Q: What does ML-r2SCAN+rVV10 give for rhombohedral SrCN2(01-12) covered by monoclinic CoGe(100) (remark: this method failed a lab check)?
A: The W_sep is 0.86 J m-2.